Neural-network predictions for real and hypothetical materials (not calculations)

With ML-r2SCAN meta-GGA, we obtain for a neutral Fe-site vacancy (V_Fe) in Fe2Co3Ga [P-3m1, #164] (Fe-rich limit) a change of net moment of -3.70 μB.